Calculated results with some random noise added

Compound & Space group & System & Method & Remark & Result \\
\hline
zircon-type O$_{4}$SiZr & - & V$_{O}$-V$_{Si}$ associate & approximate hybrid DFT (HSE06) & v_O–v_Si can rearrange into a lower defect; v_Si can rearrange into a lower defect & binding energy (positive if they attract) (v_O(+2) + v_Si(-4) → v_O–v_Si(-2)) 5.33 eV \\
wurtzite AlN & P6$_{3}$mc & Ca$_{Al}$-Si$_{Al}$ associate & approximate hybrid DFT (HSE06) & - & binding energy (positive if they attract) (Ca_Al(+1) + Si_Al(+1) → Ca_Al–Si_Al(+2)) -0.49 eV \\
zinc blende AsGa & F$\bar{4}$3m & B$_{Ga}$-N$_{As}$ associate & approximate hybrid DFT (HSE06) & B_Ga–N_As(-2) has rearranged away from the named sites & binding energy (positive if they attract) (Fermi level at the conduction band's bottom) 0.42 eV \\
rhombohedral AlLaO$_{3}$ & R$\bar{3}$c & Ca$_{La}$-V$_{O}$ associate & approximate hybrid DFT (HSE06) & - & binding energy (positive if they attract) (Ca_La(-1) + v_O(0) → Ca_La–v_O(-1)) -0.29 eV \\
c-In$_{2}$O$_{3}$ & - & Mg$_{In}$-N$_{O}$ associate & approximate hybrid DFT (HSE06) & - & binding energy (positive if they attract) (between neutral defects) 0.66 eV \\
3C-CSi & F$\bar{4}$3m & V$_{C}$-V$_{Si}$ associate & approximate hybrid DFT (HSE06) & v_Si can rearrange into a lower defect & binding energy (positive if they attract) (between neutral defects) 4.2 eV \\
monoclinic ZrO2 & P21/c & interstitial F next to interstitial H & approximate hybrid DFT (HSE06) & F_i–H_i can rearrange into a lower defect; the host may rearrange around F_i(0); F_i can rearrange into a lower defect & binding energy (positive if they attract) (between neutral defects) 4.08 eV \\
diamond cubic Si & Fd$\bar{3}$m & Al$_{Si}$-Si$_{i}$ associate & approximate hybrid DFT (HSE06) & Al_Si–Si_i(+1) has rearranged away from the named sites & binding energy (positive if they attract) (Al_Si(-1) + Si_i(+2) → Al_Si–Si_i(+1)) 1.58 eV \\